Estimated by a model fitted to DFT

When Ag on Ga's site next to S on Sb's site in zinc-blende GaSb in F-43m is calculated with ML-HSE06, the charge-neutral pair binding energy is 1.44 eV.
We ran ML-predicted HSE06 on a complex of iron in place of one hafnium atom and an iron interstitial in monoclinic HfO2 and found that its energy gain upon Fe_Hf(0) + Fe_i(+3) → Fe_Hf–Fe_i(+3) is 1.12 eV.
We ran ML-predicted HSE06 on S on O's site next to interstitial Cl in rutile GeO2 and found that its binding energy (attraction positive) for S_O(0) + Cl_i(-1) → S_O–Cl_i(-1) is 0.41 eV.
We ran ML-predicted HSE06 on a complex of I on the O site and a Sc_Zr substitution in monoclinic ZrO2 and found that its binding energy (positive if they attract) (I_O(+3) + Sc_Zr(-1) → I_O–Sc_Zr(+2)) is 1.41 eV.